compound, functional, remark, density [g/cm³]
non-crystalline aluminum calcium boron oxynitride (Al0.91Ca0.05B0.04O0.692N0.522), ML-r2SCAN+rVV10, a learned potential made the glass, 3.03
non-crystalline Sc0.53Se0.41As0.06, ML-r2SCAN+rVV10, a learned potential made the glass, 4.23
non-crystalline Ta0.5Hf0.41Zr0.09O2.25, ML-r2SCAN+rVV10, a learned potential made the glass, 8.22
amorphous Ta53Te47 oxide, ML-r2SCAN+rVV10, a learned potential made the glass, 6.55